# Learned estimates of DFT results for real and hypothetical materials (not simulated directly)

We ran ML-r2SCAN on Sr5Ga3 (I4/mcm, no. 140) and found that its interband imaginary permittivity ε″ at 0.75 eV is 29.0.
We ran ML-r2SCAN+rVV10 on Pnma GdAlO3(001) on Cc Cu2GeS3(010) and found that its shortest interfacial contact distance is 1.84 Å.
When Ti6O (P-31c) is calculated with ML-r2SCAN, the unscreened plasma energy of the conduction electrons is 2.11 eV.
When Li2Pd5P3 (C2/c, no. 15) is calculated with ML-r2SCAN, the lowest unscreened intraband plasma energy over electric-field directions is 2.45 eV.
We ran ML-r2SCAN on Sc2GeTe (R-3m, no. 166) and found that its electronic density of states at the Fermi level N(E_F) is 0.136 per eV per atom.
When Cu5Ir (P-62m) is calculated with ML-r2SCAN, the interband imaginary permittivity ε″ at 1.5 eV is 30.9.
We ran ML-r2SCAN+rVV10 on the Tl(0001)–rock salt-type NbN(110) interface (remark: this method failed a lab check) and found that its contact angle is 0 degrees.
When Ia-3 La2O3(110) on I-42d ZnSnSb2(100) is calculated with ML-r2SCAN+rVV10 with HSE06 band edges, the conduction band offset (La2O3 relative to ZnSnSb2) is 1.81 eV.
When Li2AgCeBr6 (C2, no. 5) is calculated with ML-r2SCAN+rVV10, the cohesive energy of the solid is 3.55 eV/atom.
When Sr2Mg5Ga4 (Fmmm, no. 69) is calculated with ML-r2SCAN, the lowest Drude plasma frequency is 3.22 eV.
When SrAgZnTl2 (F-43m) is calculated with ML-r2SCAN, the Fermi-level density of states is 0.448 per eV per atom.
When YSiSbO6 (P42nm, no. 102) is calculated with ML-r2SCAN, the valence-band hole effective mass within the ab plane is 1.90 m0.
When the Va(Ga)⁰ defect in SrIrGa4 (Pmma, no. 51) (Ga-rich) is calculated with ML-r2SCAN, the formation energy without structural relaxation is 1.72 eV.
We ran ML-r2SCAN on In2F3 (P-1, no. 2) and found that its conduction-band density-of-states effective mass is 0.78 m0.
When Tl5I6 (C2/m, no. 12) is calculated with ML-r2SCAN, the volume-normalized absorption cross section of a small nanosphere in water (400–700 nm) is 3.00 μm²/μm³.
When Cs3La2CeTe6 (Pm, no. 6) is calculated with ML-r2SCAN+rVV10, the vibrational contribution to the free energy at 600 K is -269 meV atom⁻¹.
We ran ML-r2SCAN on Mg3S4 (P42/mbc, no. 135) and found that its estimated logarithmic volume derivative of the minimum direct bandgap is -0.26 eV.
When Ca12Sc5Nb4Ga8W6 (R-3m, no. 166) is calculated with ML-r2SCAN, the lightness in the CIE L*a*b* color space is 78.2.
When interstitial Ni in Ni3NbSe4 (P-43m) is calculated with ML-r2SCAN with HSE06 band edges (remark: further charges may be stable), the transition level ε(+1/0) measured down from the CBM is 0.86 eV.
When Ca4NiO6 (R-3c, no. 167) is calculated with ML-r2SCAN+U, the Θ_CW is -11 K.
When MnRh6Co (Fm-3m) is calculated with ML-r2SCAN, the spin polarization of the current is 5 %.
When NaCoO2 (R-3m) is calculated with ML-r2SCAN+U, the Poisson's ratio ν is 0.226.
When Y4Sc2MnCrCu5 (I-4, no. 82) is calculated with ML-r2SCAN, the interband imaginary permittivity ε″ at 1 eV is 32.5.
When O4H14SiN2Sn4 (Pmm2, no. 25) is calculated with ML-r2SCAN+rVV10, the volume per atom is 11.8 Å³ per atom.